Please note that all values here are machine-learned estimates of the indicated method's results, not actual calculations or measurements. Some random noise has been added.

Surrogate HSE06 | the H-on-Ge substitution adjacent to Nb occupying one Si site in SiGe, ordered as zinc blende (the real alloy is random) | binding energy (neutral pair relative to its separate neutral parts, positive if bound) | 3.1 eV
Surrogate r2SCAN segregation energy (dopant energy at the best interface site minus that inside the semiconductor) for a substitutional Be atom sitting between the amorphous In0.9P0.1O1.6 film and the Si(001) surface (remark: an idealized interface; a learned potential made the glass): -2.2 eV.
For silicon containing Mo at a site normally held by Si and substitutional Ti on the Si site as nearest neighbours, the neutral-pair binding energy at the surrogate HSE06 level of theory is 1.9 eV.
In the surrogate r2SCAN description of an extra Li atom between lattice sites sitting between the Ir film and the Si(111) surface (remark: an idealized interface), the interface segregation energy (lowest-energy interface site minus semiconductor bulk site) is about -1.0 eV.
We report the surrogate HSE06 neutral-state binding energy for substitutional H paired with one Cu atom in an interstitial position at nearest-neighbour distance in C as 10.69 eV.
Method: surrogate r2SCAN; property: segregation energy (final minus initial energy as the dopant leaves the semiconductor interior for the best interface site); structure: ScRh3 on Si(110) with the O interstitial at the interface (remark: an idealized interface); value: about -0.98 eV.
The interface segregation energy (lowest-energy interface site minus semiconductor bulk site) for the Sb_Si substitutional defect placed at the amorphous Zr0.7La0.3O1.85-on-Si(001) interface (remark: an idealized interface; a learned potential made the glass), according to surrogate r2SCAN, is about -0.4 eV.
Entry for Pd at an interstitial site adjacent to Br occupying one O site in quartz-type GeO2: surrogate HSE06 binding energy (drop in energy from two distant neutral defects to one neutral pair) = about 0.4 eV.
System: Be occupying one Si site at the junction of Sb (arsenic type) and SiGe(001) (remark: an idealized interface); functional: surrogate r2SCAN; segregation energy (dopant energy at the best interface site minus that inside the semiconductor): about -1.62 eV.
If you need the stepwise interstitial binding energy for Ge (Fd-3m) containing the Ru interstitial attached to a cluster of two S substituted next to a vacancy (remark: all defects neutral), surrogate HSE06 gives 3.00 eV.
In the surrogate HSE06 description of an extra Cr atom on the monolayer and an adsorbed N atom in adjacent positions in the monolayer MoSe2 lattice (remark: all defects neutral), the pairwise binding energy is 2.59 eV.
The predicted binding energy for a complex of Cr substituting for Be and the Ta-on-Be substitution at nearest-neighbour separation in wurtzite BeO (remark: all defects neutral), using surrogate HSE06, is 1.4 eV.
The short answer is that the surrogate HSE06 neutral-pair binding energy (positive when the pair is more stable than its separate neutral parts) for the first-neighbour pair formed by As substituting for P and Sb at a site normally held by Ga in zinc-blende GaP is about 0.6 eV.
The surrogate r2SCAN functional places the interface segregation energy (referenced to the dopant inside the semiconductor, negative if the best interface site attracts it) for the Y2Au/SiGe(001) heterointerface hosting Pt at an interstitial site (remark: an idealized interface) at about -2.7 eV.
Note that the surrogate r2SCAN+rVV10 relaxed film-substrate work of separation for the Ir(111)/Ti-ended Ti5Si3(10-11) (Mn5Si3 structure) stack with O at 13.9 atoms per nm² between the layers (remark: this method has passed no lab check, and failed one on pairs that react) is about 1.8 J/m².
At the surrogate HSE06 level, the defect-defect binding energy for Pt occupying one Ge site and an empty O lattice site on neighbouring sites in rutile GeO2 (remark: all defects neutral) is 1.8 eV.
